Estimated by a model fitted to DFT

Q: What does estimated HSE06 hybrid DFT give for Fe on Al's site next to Ti on Al's site in wurtzite AlN (P63mc) (remark: shallow levels aren't counted)?
A: The (-/2-) charge transition level above the VBM is 5.47 eV.

Task: estimate the ML-estimated HSE06 hybrid DFT result for Cu_i–Al_Hf in m-hafnium oxide (remark: shallow levels aren't counted).
Answer: (0/2-) charge transition level above the VBM 5.15 eV

Q: What does surrogate HSE06 hybrid DFT give for V_C–Sb_Si in beta-silicon carbide (remark: shallow levels aren't counted)?
A: The (+/0) charge transition level above the VBM is 1.91 eV.

Task: estimate the ML-HSE06 hybrid DFT result for V_N–In_Ga in gallium nitride (remark: shallow levels aren't counted).
Answer: (+/0) charge transition level above the VBM 2.9 eV